Formula & Space group & Functional & Mean linear thermal expansion coefficient at 300 K from r2SCAN [ppm/K] \\
\hline
tetragonal Ta7Sb2O & I4/mmm & ML-r²SCAN, quasi-harmonic to first order & 8 \\